crystal & symmetry & case & method & result \\
\hline
Ba$_{3}$In$_{2}$Zn$_{4}$ & #12 & - & ML-HSE & estimated electronic band gap 0.0 eV \\
Sr$_{3}$Cr$_{2}$O$_{8}$ & #166 & (0001) slab & ML-r²SCAN & workfunction 2.2 eV \\